La2Ir3ZnSn4 (space group P-4m2) by ML-DFT-r2SCAN => plasma frequency ωp 3.95 eV
Ba3Zr3Al8 (space group Immm) by ML-DFT-r2SCAN => formation energy from the elements -0.28 eV per atom
RbTlGeO3 (space group P-1) by ML-DFT-r2SCAN => predicted VBM–CBM gap 3.14 eV
LiLaBr2Cl2 (space group Cc) by ML-DFT-HSE06 => predicted VBM–CBM gap 5.34 eV
SrPt2As2 (space group P21/c) by ML-DFT-r2SCAN => shear modulus μ 31.9 GPa
amorphous Zn60Sn28Mg12 oxide by ML-DFT-r2SCAN (remark: a learned potential made the glass) => static dielectric constant 13.7
CsZnAlF6 (space group Imma) by ML-r2SCAN and r2SCAN+rVV10 => static dielectric constant κ 7.2
Cu4ZnO3(01-1) surface (space group P1) by ML-DFT-r2SCAN => VBM depth below vacuum 5.03 eV